CaTi₄Se₈ (No. 166) | ML-r2SCAN+rVV10 | ratio of bulk modulus to shear modulus: 1.44
Y₂ScSb₃Te₉ (No. 55) | ML-r2SCAN+rVV10 | single-crystal elastic constant C12: 17 GPa
KLiPbSe₂ (No. 2) | ML-r2SCAN+rVV10 shifted to the HSE06 gap | absorption threshold for vertical transitions at α = 10 μm⁻¹: 2.94 eV
La(0001) [P6₃/mmc]/Sr₄As₂O(001) [I4/mmm] contact | ML-r2SCAN+rVV10 with HSE06 band edges (remark: this method failed a lab check) | Schottky barrier to the valence band: 1.77 eV